{"compound": "Ba4InAgPd4", "space_group": "No. 15", "method": "ML-r²SCAN", "estimated electronic band gap [eV]": 0.00}
{"compound": "Na6U2Bi3PF24", "space_group": "No. 11", "method": "ML-r2SCAN+U", "estimated electronic band gap [eV]": 1.91}
{"compound": "Y4GaS2", "space_group": "No. 63", "method": "ML-r2SCAN+rVV10", "estimated electronic band gap [eV]": 0.00}
{"compound": "LiCuIn4", "space_group": "P63/mmc", "method": "ML-r²SCAN", "estimated electronic band gap [eV]": 0.00}